ML estimates (not first-principles results):

AlHfSbO₆ in P4₂nm, no. 102 / ML-r2SCAN (remark: without LO-TO splitting) / highest-frequency Γ mode without LO–TO splitting 814 1/cm
Li₂TeS₄ in P2₁/c, no. 14 / ML-r2SCANh / total (electronic + ionic) dielectric constant 11.5
SrMgIr₂In₄ in Amm2, no. 38 / ML-r2SCAN / predicted energy gap 0.00 eV
Sr₄Ti₁₃Pb₁₃O₄₄ in C2, no. 5 / ML-r2SCAN+U (remark: without LO-TO splitting) / highest-frequency Γ mode without LO–TO splitting 826 1/cm
Ca₄BiPO in I4mm, no. 107 / ML-r2SCAN+rVV10 / effective mass of a hole (m*h) 0.44 m₀
Ba₅RhP in P2₁/m, no. 11, migration of the Rh vacancy, path: the easiest / ML-r2SCAN on a learned potential's paths / activation barrier for hopping 1.27 eV
AgZn₈Ga₅ in I4̄, no. 82, (1 0 3) facet / ML-r2SCAN / specific surface energy 0.71 J/m²
CaMg(TeO₃)₂ in P2₁/c, no. 14, (1 0 0) facet / ML-r2SCAN / ionization energy 6.09 eV